Surrogate-model predictions

Calculations on magnesium iodide (0001) [P3̄m1] on a lithium chloride (100) [Fm3̄m] substrate with estimated r²SCAN+rVV10 yield a work of separation per unit area of 0.2 J/m2.
Calculations on tungsten (100) [Im3̄m] on an YbIn (100) [Pm3̄m] substrate with estimated r²SCAN+rVV10 yield a work of separation per unit area of 3.4 J/m2.
Calculations on NdPt₂ (100) [Fd3̄m] on an Ir₃Ge₇ (100) [Im3̄m] substrate with estimated r²SCAN+rVV10 yield a work of separation per unit area of 2.8 J/m2.
Calculations on VNi₃ (112) [I4/mmm] on a tin (110) [I4₁/amd] substrate with estimated r²SCAN+rVV10 yield a work of separation per unit area of 2.8 J/m2.
Calculations on Fm-3m NaI(100) on I-42d CuBS2(101) with estimated r²SCAN+rVV10 yield a work of separation per unit area of 0.5 J/m2.
With estimated r²SCAN+rVV10, we obtain for iridium (111) [Fm3̄m] on a Sr₂PdO₃ (001) [Immm] substrate (remark: this method failed a lab check: work of separation) a work of separation per unit area of 1 J/m2.
With estimated r²SCAN+rVV10, we obtain for BaAg₅ (101̄0) [P6/mmm] on a magnesium germanium arsenide (001) [I4̄2d] substrate (remark: this method failed a lab check: work of separation) a work of separation per unit area of 1.6 J/m2.
Calculations on hafnium (0001) [P6₃/mmc] on a TiIr₃ (111) [Pm3̄m] substrate with estimated r²SCAN+rVV10 yield a work of separation per unit area of 5.6 J/m2.
Calculations on Co(0001) on Ti-ended TiB2(0001) (aluminium diboride structure) with estimated r²SCAN+rVV10 (remark: this method has passed no lab check, and failed one on pairs that react) yield an interface separation energy of 5.3 J/m2.
With estimated r²SCAN+rVV10, we obtain for lead fluoride (111) [Fm3̄m] on a beryllium telluride (110) [F4̄3m] substrate a work of separation per unit area of 0.8 J/m2.
With estimated r²SCAN+rVV10, we obtain for Mo₂GaC (0001) [P6₃/mmc] on a potassium bismuthide (101̄0) [P6₃/mmc] substrate (remark: this method failed a lab check: work of separation) a work of separation per unit area of 1.3 J/m2.
Calculations on silver gallium selenide (110) [I4̄2d] on a calcium selenide (100) [Fm3̄m] substrate with estimated r²SCAN+rVV10 yield a work of separation per unit area of 0.5 J/m2.
Calculations on Pm-3n Nb3Au(100) on Pnma Cs2S(100) with estimated r²SCAN+rVV10 (remark: this method failed a lab check: work of separation) yield a work of separation per unit area of 1.1 J/m2.
Calculations on chromium (100) [Im3̄m] on a Cu₃Al (021) [Pmmn] substrate with estimated r²SCAN+rVV10 yield a work of separation per unit area of 2.7 J/m2.
With estimated r²SCAN+rVV10, we obtain for yttrium sesquicarbide (110) [I4̄3d] on a magnesium (0001) [P6₃/mmc] substrate a work of separation per unit area of 1.3 J/m2.
With estimated r²SCAN+rVV10, we obtain for Pnnm Zr2Se(110) on Fm-3m Au(110) a work of separation per unit area of 3.3 J/m2.
Calculations on titanium (0001) [P6₃/mmc] on a zinc indium selenide (001) [I4̄] substrate with estimated r²SCAN+rVV10 (remark: this method failed a lab check: work of separation) yield a work of separation per unit area of 2.9 J/m2.
With estimated r²SCAN+rVV10, we obtain for Pm-3m Pd3Sn(100) on F-43m ZnS(100) (remark: this method failed a lab check: work of separation) a work of separation per unit area of 1.7 J/m2.
Calculations on neodymium oxychloride (001) [P4/nmm] on a magnesium aluminate (100) [Fd3̄m] substrate with estimated r²SCAN+rVV10 yield a work of separation per unit area of 1.5 J/m2.
Calculations on ZrRh₃ (110) [Pm3̄m] on an antimony selenide (101) [Pnma] substrate with estimated r²SCAN+rVV10 (remark: this method failed a lab check: work of separation) yield a work of separation per unit area of 2.5 J/m2.
Calculations on ditungsten carbide (010) [Pbcn] on a Nb₃Pt (110) [Pm3̄n] substrate with estimated r²SCAN+rVV10 yield a work of separation per unit area of 5.4 J/m2.
Calculations on dicobalt boride (101) [I4/mcm] on a copper dialuminide (211) [I4/mcm] substrate with estimated r²SCAN+rVV10 yield a work of separation per unit area of 4 J/m2.
Calculations on Pm-3m FeNi3(100) on Fm-3m BaO(100) with estimated r²SCAN+rVV10 (remark: this method failed a lab check: work of separation) yield a work of separation per unit area of 0.7 J/m2.
With estimated r²SCAN+rVV10, we obtain for hafnium monosilicide (001) [Pnma] on a Pt₂B (0001) [P6₃/mmc] substrate a work of separation per unit area of 4 J/m2.
With estimated r²SCAN+rVV10, we obtain for Nb₄O₅ (100) [P4₂/nmc] on a HoRh (110) [Pm3̄m] substrate a work of separation per unit area of 3.5 J/m2.
With estimated r²SCAN+rVV10, we obtain for P6/mmm MgB2(10-11) on Pm-3m LaPd3(110) a work of separation per unit area of 3 J/m2.
With estimated r²SCAN+rVV10, we obtain for P-42m AgIn5Se8(001) on Pm-3m ScF3(100) a work of separation per unit area of 0.3 J/m2.
With estimated r²SCAN+rVV10, we obtain for PaIr₃ (110) [Pm3̄m] on a strontium yttrium oxide (100) [Pnma] substrate (remark: this method failed a lab check: work of separation) a work of separation per unit area of 1.5 J/m2.
With estimated r²SCAN+rVV10, we obtain for zinc (101̄0) [P6₃/mmc] on a cobalt aluminide (110) [Pm3̄m] substrate a work of separation per unit area of 2.6 J/m2.
With estimated r²SCAN+rVV10, we obtain for BST50 (100) [I4mm] [perovskite (110)] on a tricalcium tungstate (101̄) [P2₁/c] substrate a work of separation per unit area of 1.6 J/m2.
Calculations on mercuric iodide (001) [P4₂/nmc] on a barium fluoride (110) [Fm3̄m] substrate with estimated r²SCAN+rVV10 yield a work of separation per unit area of 0.2 J/m2.
With estimated r²SCAN+rVV10, we obtain for CdZnTe₂ (100) [P4̄m2] [zincblende (110)] on a gallium arsenide (110) [F4̄3m] substrate a work of separation per unit area of 0.5 J/m2.